# Approximate values from a learned model for known or invented materials

| Formula | Method | Remark | Electron barrier [eV] |
|---|---|---|---|
| monolayer ZrS2 on Co(10-10) | ML-r2SCAN+rVV10 with HSE06 band edges | this method failed a lab check | 0.50 |
| 1L WS2 contacted by Sc(10-10) | ML-r2SCAN+rVV10 with HSE06 band edges | this method failed a lab check | 0.75 |
| 1L PbI2 contacted by Pb(110) | ML-r2SCAN+rVV10 with HSE06 band edges | this method failed a lab check | -0.28 |
| 1L MoS2 contacted by Ti(0001) | ML-r2SCAN+rVV10 with HSE06 band edges | this method failed a lab check | 0.88 |